Approximate values from a learned model for real and hypothetical materials (not first-principles results).

We ran ML-r2SCAN+rVV10 and r2SCAN on orthorhombic BaSrZnSb2 in #36 and found that its maximum squared thickness-shear coupling factor is 21.9 %.
When monoclinic Cd5Te2Se2O in #5 is calculated with ML-r2SCAN+rVV10 and r2SCAN, the maximum squared thickness-shear coupling factor is 3.1 %.
We ran ML-r2SCAN+U and HSE06 on orthorhombic PbCrF5 in #19 and found that its maximum squared thickness-shear coupling factor is 0.7 %.
We ran ML-r2SCAN on LuYO2(O2) in Cm and found that its maximum squared thickness-shear coupling factor is 0.9 %.
We ran ML-r2SCAN+rVV10 and r2SCAN on GaGe4As5 in P1 and found that its maximum squared thickness-shear coupling factor is 0.7 %.
We ran ML-r2SCAN+U and HSE06 on monoclinic Sr3ZrCr2O9 in #5 and found that its maximum squared thickness-shear coupling factor is 1.2 %.
We ran ML-r2SCAN on orthorhombic Be2TeO in #46 and found that its maximum squared thickness-shear coupling factor is 3.3 %.
We ran ML-r2SCAN on orthorhombic V16CSe15 in #42 and found that its maximum squared thickness-shear coupling factor is 2.4 %.
When trigonal Al3Ga2Ag3Te3S6 in #156 is calculated with ML-r2SCAN+rVV10 and r2SCAN, the maximum squared thickness-shear coupling factor is 1.9 %.
We ran ML-r2SCAN+rVV10 and r2SCAN on monoclinic Na2InGaTe2Se2 in #5 and found that its maximum squared thickness-shear coupling factor is 10.8 %.
We ran ML-r2SCAN on cubic Zr3P4 in #220 and found that its maximum squared thickness-shear coupling factor is 0.9 %.
We ran ML-r2SCAN on Sr2BiVO6 in Cmc21 and found that its maximum squared thickness-shear coupling factor is 1.2 %.
We ran ML-r2SCAN+rVV10 and r2SCAN on tetragonal Ag2ZnSiTe4 in #82 and found that its maximum squared thickness-shear coupling factor is 0.7 %.
We ran ML-r2SCAN+rVV10 and r2SCAN on Ca4Mg3Be4ZnSb8 in P1 and found that its maximum squared thickness-shear coupling factor is 3.3 %.
When orthorhombic ZrGeTe3S in #36 is calculated with ML-r2SCAN+rVV10 and r2SCAN, the maximum squared thickness-shear coupling factor is 1.8 %.
We ran ML-r2SCAN+rVV10 and r2SCAN on HfAlAgTeS3 in R3 and found that its maximum squared thickness-shear coupling factor is 3.1 %.
When monoclinic Na10W2BrClO8 in #4 is calculated with ML-r2SCAN, the maximum squared thickness-shear coupling factor is 1.4 %.
When FeV(As2O7)2 in P1 is calculated with ML-r2SCAN+U and HSE06, the maximum squared thickness-shear coupling factor is 1.7 %.
When orthorhombic GaO(NH2) in #25 is calculated with ML-r2SCAN+rVV10 and r2SCAN, the maximum squared thickness-shear coupling factor is 4.3 %.
When trigonal SrNiIrO6 in #149 is calculated with ML-r2SCAN+U and HSE06, the maximum squared thickness-shear coupling factor is 0.7 %.
We ran ML-r2SCAN on triclinic BiCaF5 in #1 and found that its maximum squared thickness-shear coupling factor is 11.0 %.
We ran ML-r2SCAN on Sr3Dy4O9 in R32 and found that its maximum squared thickness-shear coupling factor is 0.3 %.
We ran ML-r2SCAN on Cu2CdGeTe2S2 in C2 and found that its maximum squared thickness-shear coupling factor is 0.3 %.
We ran ML-r2SCAN on trigonal Sr3Si6S9N4 in #143 and found that its maximum squared thickness-shear coupling factor is 1.8 %.
We ran ML-r2SCAN and HSE06 on trigonal Sr4Ru2O9 in #150 and found that its maximum squared thickness-shear coupling factor is 0.1 %.
We ran ML-r2SCAN on triclinic Sc11V3O24 in #1 and found that its maximum squared thickness-shear coupling factor is 6.4 %.
We ran ML-r2SCAN on orthorhombic BiCuPtTe3 in #19 and found that its maximum squared thickness-shear coupling factor is 0.6 %.
We ran ML-r2SCAN+U and HSE06 on rhombohedral lanthanum chromium borate in #155 and found that its maximum squared thickness-shear coupling factor is 9.2 %.
We ran ML-r2SCAN on Ba4Cd3F14 in P-62m and found that its maximum squared thickness-shear coupling factor is 4.5 %.
We ran ML-r2SCAN+rVV10 and r2SCAN on tetragonal Cd2HgZn2Se5 in #119 and found that its maximum squared thickness-shear coupling factor is 2.2 %.
When orthorhombic Gd9Mn3Al4GeTe22 in #31 is calculated with ML-r2SCAN and HSE06, the maximum squared thickness-shear coupling factor is 0.7 %.
We ran ML-r2SCAN+rVV10 and r2SCAN on tetragonal B2SbAs in #122 and found that its maximum squared thickness-shear coupling factor is 0.2 %.